Surrogate-model predictions:

With ML-r2SCAN, we obtain for Ag3 Al1 Ca2 [P6₃/mmc, hexagonal] a K_0 of 61 GPa.